The numbers that follow are not calculations or measurements: all are machine-learned estimates of what the specified method would give. Some random noise has been added.

With ML-predicted r2SCAN, the best-site segregation energy (interface minus semiconductor interior) for an extra Ni atom between lattice sites at the interface of Si (100) with an overlayer of RhGe (MnP type) (remark: an idealized interface) is -1.3 eV.
Based on ML-predicted r2SCAN, the segregation energy (negative when the best interface site is more stable than a site inside the semiconductor) for one Na atom in an interstitial position placed at the Zn-on-SiGe (100) interface (remark: an idealized interface) is estimated at -2.07 eV.
In the case of Sc at an interstitial site at the boundary between Ge (100) and a film of Sb (remark: an idealized interface), the dopant segregation energy (best interface site relative to the semiconductor interior, negative if the interface is preferred) from ML-predicted r2SCAN is -1.9 eV.
Density functional theory with ML-predicted r2SCAN puts the best-site segregation energy (interface minus semiconductor interior) for one Al atom in place of a host Si atom at an interface site in the PdGe/Si (100) stack (remark: an idealized interface) at -0.93 eV.
For one As atom in place of a host Ge atom in the interfacial region of Zr/Ge (111) (remark: an idealized interface), ML-predicted r2SCAN gives the dopant segregation energy (positive if the dopant prefers the semiconductor interior to every interface site) as -1.5 eV.
For a system consisting of the Se-on-Ge substitution at the junction of PtSi and Ge (110) (remark: an idealized interface), the ML-predicted r2SCAN interfacial dopant segregation energy is -2.44 eV.
According to ML-predicted r2SCAN, the best-site segregation energy for Mg on the Si sublattice sitting between the Sc₂O₃ film and the Si₃Ge (001) surface (remark: an idealized interface; a learned potential made the glass) equals -1.8 eV.
In the ML-predicted r2SCAN description of the Zr interstitial at the interface of Ge (110) with an overlayer of Ni₃Ge (remark: an idealized interface), the segregation energy (dopant energy at the best interface site minus that inside the semiconductor) is -2.86 eV.
